A fitted model's guesses for materials that may not exist (not calculations):

[ML-r²SCANh] CeTeH [R-3m], neutral Te vacancy, Te-rich: defect formation energy = 3.63 eV
[ML-r²SCAN] Pt4CoRh3 [Pmm2], neutral Co vacancy, Co-rich: defect formation energy = 1.33 eV
[ML-r²SCAN] (100)-oriented Yb2Pd5Si4 surface [Cmce, orthorhombic]: surface energy = 1.35 J/m²
[ML-r²SCAN] (0001)-oriented Zr3InLi2 surface [P63/mmc, hexagonal]: adsorption energy of H by r2SCAN = -1.07 eV
[ML-HSE] amorphous Ge–As–Sb–Te–Se (16 at.% Ge, 26 at.% As, 10 at.% Sb, 41 at.% Te and 7 at.% Se) (remark: a learned potential made the glass): predicted gap without tail states = 1.41 eV
[ML-r²SCAN] Ba2CuO3 [C2/c], neutral O vacancy, O-rich: defect formation energy = 2.84 eV
[ML-HSE] CaMnGaO4 [Pmc21]: electronic permittivity = 4.18
[ML-HSE06 + SOC] In0.125Ga0.875As/In0.5625Al0.4375As0.125P0.875 on GaAs(001) (remark: this method failed a lab check): hole barrier from the first layer into the second = 0.64 eV
[ML-r²SCAN+D3] amorphous As–Sb–Se (15 at.% As, 22 at.% Sb and 63 at.% Se) (remark: a learned potential made the glass): formation energy = -0.09 eV/atom
[ML-BEEF-vdW, on RPBE's structures] (110)-oriented Ta4MoFe surface [P4/mmm, tetragonal]: adsorption energy of CO by BEEF-vdW = -2.39 eV
[ML-r²SCAN+rVV10] MgF2 (100) (rutile type)/Au (111) interface (remark: this method failed a lab check): work of separation = 0.29 J/m²
[ML-r²SCAN+rVV10 with HSE06 band edges] 1L-BiOCl supported on Pd (111) (remark: this method failed a lab check): electron barrier = 0.07 eV
[ML-r²SCAN+rVV10 with HSE06 band edges] C (110) (diamond structure)/Sb (0001) interface: electron barrier = 4.04 eV
[ML-r²SCAN+rVV10] amorphous NbYOx (Nb:Y = 88:12) (remark: a learned potential made the glass): formation energy = -2.96 eV/atom
[ML-r²SCAN] Sr2In12Pt7 [P-6], (11-20) surface: surface energy = 0.90 J/m²
[ML-evGW0] In4SnSb2Se [I-42m]: predicted band gap = 0.24 eV
[ML-r²SCAN and r²SCAN+rVV10] Te2SO7 [Pmn21, orthorhombic]: static permittivity = 15.4
[ML-r²SCAN] YBiAlTe3 [P-3m1, trigonal]: electronic permittivity = 9.3
[ML-HSE] Ba14AlN3O6F7 [P-6m2, hexagonal]: predicted band gap = 0.00 eV
[ML-r²SCAN] Ba4Re6O19 [I23, cubic]: predicted band gap = 0.00 eV
[ML-r²SCAN+rVV10] amorphous Al58Hf42 oxynitride with 36% N (remark: a learned potential made the glass): density = 6.49 g/cm³
[an ML model of a dielectric-dependent hybrid + SOC] KTaO3/La0.5Y0.5ScO3 on BiScO3(001) (remark: this method failed a lab check): electron barrier from the first layer into the second = 2.52 eV
[ML-r²SCAN+rVV10] (100)-oriented CaIn2S4 surface [Cmc21, orthorhombic]: ionization potential = 6.35 eV
[ML-r²SCAN with HSE06 band edges] Sr6TiO8 [Fm-3m], Co on Ti's site (remark: further charges may be stable): transition level above valence band (+1/0) = 1.25 eV